Q: What does ML-r2SCAN meta-GGA give for YGe on InGaAs2(110)?
A: The interfacial energy γ is -0.36 J m⁻².